Estimated by a model fitted to DFT

Q: What does ML-predicted r²SCAN+rVV10 give for Ni3Se2(10-11) deposited on ScNi2(100)?
A: The ideal work of separation is 2.8 J/m².

Q: What does ML-predicted r²SCAN+rVV10 give for Y2BiO2(103) deposited on TiW(111) [bcc (111)]?
A: The ideal work of separation is 2.1 J/m².

Q: What does ML-predicted r²SCAN+rVV10 give for Ti9Se2(100) deposited on Sr2ZnN2(110) (remark: this method failed a lab check: work of separation)?
A: The ideal work of separation is 2.4 J/m².

Task: estimate the ML-predicted r²SCAN+rVV10 result for Pt2Ge3(100) deposited on Ag2GeS3(100) (remark: this method failed a lab check: work of separation).
Answer: ideal work of separation 1.2 J/m²

Task: estimate the ML-predicted r²SCAN+rVV10 result for Mo3Si(110) deposited on YbPd(110).
Answer: ideal work of separation 3 J/m²

Task: estimate the ML-predicted r²SCAN+rVV10 result for Fm-3m Co2FeAl(110) on F-43m NiMnSb(110).
Answer: ideal work of separation 4 J/m²

Task: estimate the ML-predicted r²SCAN+rVV10 result for P63/mmc SrAgP(0001) on F-43m GaSb(111)A.
Answer: ideal work of separation 1.5 J/m²

Q: What does ML-predicted r²SCAN+rVV10 give for Ta2N(10-10) deposited on NiSi3P4(102) (remark: this method failed a lab check: work of separation)?
A: The ideal work of separation is 2.8 J/m².

Q: What does ML-predicted r²SCAN+rVV10 give for Sc2Se3(001) deposited on La2TiO5(100)?
A: The ideal work of separation is 1.9 J/m².

Q: What does ML-predicted r²SCAN+rVV10 give for ErAs(100) deposited on BaTe(100) (remark: this method failed a lab check: work of separation)?
A: The ideal work of separation is 0.5 J/m².

Task: estimate the ML-predicted r²SCAN+rVV10 result for I-42d AgGaS2(103) on P63/mmc InGaO3(0001).
Answer: ideal work of separation 1.3 J/m²

Q: What does ML-predicted r²SCAN+rVV10 give for TiB(101) deposited on Sn2S3(001) (remark: this method failed a lab check: work of separation)?
A: The ideal work of separation is 3.7 J/m².

Q: What does ML-predicted r²SCAN+rVV10 give for SrPd2(110) deposited on NaRhO2(0001) (remark: this method failed a lab check: work of separation)?
A: The ideal work of separation is 1.2 J/m².

Task: estimate the ML-predicted r²SCAN+rVV10 result for Pm-3m SrHg(110) on F-43m BeTe(110) (remark: this method failed a lab check: work of separation).
Answer: ideal work of separation 0.9 J/m²

Q: What does ML-predicted r²SCAN+rVV10 give for P63/mmc WS2(0001) on P-3m1 SrMg2N2(0001)?
A: The ideal work of separation is 0.6 J/m².

Q: What does ML-predicted r²SCAN+rVV10 give for TiC(100) deposited on ZrN(100)?
A: The ideal work of separation is 1.8 J/m².